Surrogate-model predictions

When the V_C-P_C complex in 4H-carborundum is calculated with ML-predicted HSE06 (remark: shallow levels aren't counted), the (3+/+) charge transition level above the VBM is 1.09 eV.
When the W_Hf-P_Hf complex in monoclinic hafnium dioxide (No. 14) is calculated with ML-estimated HSE06 (remark: shallow levels aren't counted), the (2−/3−) charge transition level above the VBM is 4.97 eV.